Estimates, from a fitted model

For each compound: ML-estimated average atomic volume [Å³]; ML-estimated ΔH_f [eV per atom]
HoH₂Br₀.₂Cl₀.₈O₂: 12.1 -2.29
Ce₉O₃Sb₁₆: 27 -1.43
Cl₉N₂Rb₃ [R3̄c]: 27 -0.99
GaO₇ScSrZn₃: 12.6 -2.52
Li0.9Na0.1O4RbSe: 16.6 -1.65
Na2Al2Y2O7 [P-31c]: 13.1 -3.29
Rb2HClO: 24 -1.71
H₉C₅Se [Pnma]: 9.6 -0.03
Ca₂CuO₆W: 11.6 -2.53
RbEu3O4 [Pnma]: 17.7 -3.01
P₀.₉₆Sb₀.₀₄: 21 -0.01
H₄InNTi: 11.1 -0.31
Ga2Ge4RhC4Cl7: 24 -0.47
Pb₄S₁₀Sc₂Se: 24 -0.87
Ga₂P₃H₇C₅NO₁₂ [P2₁/c]: 11.3 -1.35
CuHgSeF: 18.2 -0.83
Mn9P8Br10O16: 19.1 -1.72
Lu₂O₁₀STe₂: 13.9 -2.26
B₇F₁₆Fe₃KO₆: 11.8 -2.79
I₄NbOTe₄: 34 -0.52
As₄Ba₃K₂O₁₂: 17.5 -2.28
Ba₂F₆KV: 17.4 -3.49
DyRbSe₂ [R3̄m]: 30 -1.97
Cs2Al2Sb2Se5: 33 -0.97